Compound, Space group, Theory, Result
Hg2CaSeTe2, Cmc21, ML-DFT (r2SCAN), r2SCAN high-frequency relative permittivity 8.5
Ti2CrTe4, C2/m, ML-DFT (r2SCAN), estimated electronic band gap 0.00 eV
amorphous Te40Ga12S48, -, an ML model of a learned potential, mass density (ρ) 4.27 g/cm^3
Ni(001) on NaTaO3(120) (orthorhombic perovskite structure), -, ML-r²SCAN+rVV10 with HSE06 band edges, Ec − EF at the interface 0.36 eV